{"compound": "ErSbCl6", "space_group": "Amm2, no. 38", "method": "ML-r²SCAN+rVV10", "compression modulus [GPa]": 22.3}
{"compound": "barium manganese oxide BaMn2O6", "space_group": "P4/mmm, no. 123", "system": "(101) facet", "method": "ML-r2SCAN", "surface formation energy [J/m²]": 0.39}
{"compound": "K2BeSiS4", "space_group": "P2/c, no. 13", "system": "P_S defect", "method": "ML-HSE06", "remark": "further charges may be stable", "transition level ε(0/−1) measured from the VBM [eV]": 1.82}
{"compound": "ordered Sr0.5Ca0.5Bi", "space_group": "I4/mmm, no. 139", "system": "Bi_Ca + Ca_Bi antisite pair, charge: 0", "method": "ML-r²SCAN+rVV10", "E_f (close antisite pair) [eV]": 3.32}
{"compound": "intermetallic Sc6Fe3Os8Pd", "space_group": "C2/m, no. 12", "method": "ML-r²SCAN, quasi-harmonic to first order", "r2SCAN-calculated average linear thermal expansivity at T = 300 K [ppm/K]": 6.8}
{"compound": "intermetallic MnMg3Au4", "space_group": "I4/mmm, no. 139", "method": "ML-r2SCAN", "E_f [eV/atom]": -0.54}
{"compound": "bilayer MoMnSeO6", "method": "ML-r²SCAN+rVV10", "remark": "this method failed a lab check", "separation energy per unit area [J/m²]": 0.473}
{"compound": "c-BN (001)–HfSn interface", "method": "ML-r²SCAN with HSE06 band edges", "remark": "this method failed a lab check", "barrier height ΦBn [eV]": 3.09}
{"compound": "Sb2Se3", "space_group": "Pnma, no. 62", "system": "F_Se defect, under the most favorable growth conditions for the defect", "method": "ML-r²SCAN+rVV10 with HSE06 band edges", "remark": "further charges may be stable", "formation energy for EF in the middle of the band gap [eV]": 0.48}
{"compound": "intermetallic BiNiSn4", "space_group": "Cmcm, no. 63", "system": "(130) facet", "method": "ML-RPBE", "vacuum work function [eV]": 4.00}
{"compound": "calcium zinc oxide CaZn3O4", "space_group": "Cm, no. 8", "system": "F_O defect, under the most favorable growth conditions for the defect", "method": "ML-r²SCAN with HSE06 band edges", "remark": "further charges may be stable", "formation energy for EF in the middle of the band gap [eV]": -0.89}
{"compound": "nickel manganese indium oxide NiMnIn2O6", "space_group": "P21/c, no. 14", "method": "ML-HSE06", "remark": "without LO-TO splitting", "top zone-centre optical mode [cm-1]": 671}
{"compound": "AlN (0001)–VSi2 interface", "method": "ML-r2SCAN", "γ_int [J/m²]": 2.71}
{"compound": "junction between La0.5Bi0.5GaO3 and AgSbO3 (substrate: KTaO3(001))", "method": "an ML model of a dielectric-dependent hybrid+SOC", "remark": "this method failed a lab check", "valence band offset ΔEv (positive if lower in AgSbO3) [eV]": -0.01}
{"compound": "AlGaAs2 (110)–TiGe2 interface", "method": "ML-r2SCAN", "γ_int [J/m²]": 1.02}
{"compound": "gallium cobalt germanide Ga3Co2Ge3", "space_group": "Pnma, no. 62", "system": "neutral Va_Co defect, at the Co-rich extreme", "method": "ML-r2SCAN", "defect formation energy [eV]": 1.05}